The following values are all machine-learning estimates of the named functional's results, rather than calculations or measurements. Some random noise has been added.

Estimated dopant segregation energy (positive if the dopant prefers the semiconductor interior to every interface site) for a single Mo interstitial at the interface between NiB and Si(110) (remark: an idealized interface) (ML-DFT-r2SCAN): -2.5 eV.
The value we adopt for the ML-DFT-r2SCAN relaxed work of separation (impurity left on the energetically preferred surface) of RuAl(110) on VC(110) with Cl at a dose of 2.8e14 cm^-2 between them (remark: not checked against measurements) is 1.5 J m⁻².
With the ML-r²SCAN+rVV10 functional, the interfacial work of separation for RuO2(110) covered first with a sheet density of 2.6e14 B atoms per cm² and then with Ni(111) (remark: this method has passed no lab check, and failed one on pairs that react) works out to 2.4 J m⁻².
The table lists the ML-DFT-r2SCAN interfacial segregation energy for Ag at an interstitial site in the interfacial region of Pt/Ge(110) (remark: an idealized interface) as -2.20 eV.
According to ML-DFT-r2SCAN, the separation energy per unit area (after relaxation, impurity kept on the side that minimizes the energy) for the Ni(001)/Y2SiO5(-111) stack with 4.0e14 Cr atoms per square centimetre between the layers (remark: not checked against measurements) equals about 1.1 J m⁻².
[ML-DFT-r2SCAN] The segregation energy (minimum dopant energy over interface sites minus its energy within the semiconductor) for C on a host lattice site at the interface of Si(001) with an overlayer of TaYO4 (remark: an idealized interface; a learned potential made the glass) is -1.2 eV.
The short answer is that the ML-DFT-HSE06 capture energy (drop in energy on adding one neutral interstitial to the neutral cluster) for the Co interstitial attached to the In2V cluster in diamond-cubic Ge (Fd-3m) is about 1.7 eV.
Note on the Zn3V complex in diamond cubic Si after capturing the Co interstitial: trap binding energy (last interstitial only, all species neutral, positive if trapped) with ML-DFT-HSE06 is 2.11 eV.
For a vacancy of Cd next to Pt on Cd's site in zinc-blende CdTe (F-43m), the pair binding energy for neutral defects (> 0 is attractive) at the ML-DFT-HSE06 level of theory is about 0.7 eV.
Method: ML-DFT-HSE06; property: binding energy of the complex for neutral pair from neutral constituents (positive if bound); structure: interstitial Fe next to interstitial Sc in diamond cubic Si (Fd-3m); value: about 1.16 eV.
System: an interstitial vanadium atom at the Ge(001) face beneath a layer of ErSi (CrB type) (remark: an idealized interface); functional: ML-DFT-r2SCAN; dopant segregation energy (best interface site relative to the semiconductor interior, negative if the interface is preferred): -2.4 eV.
Property: best-site segregation energy (interface minus semiconductor interior); system: the Ge_Si substitutional defect at the interface that Si(001) forms with Re (remark: an idealized interface); ML-DFT-r2SCAN value: -0.3 eV.
According to ML-DFT-r2SCAN, the segregation energy for an interstitial N atom at the interface between Ca0.8Ge0.2O1.2 and SiGe(001) (remark: an idealized interface; a learned potential made the glass) equals -1.86 eV.
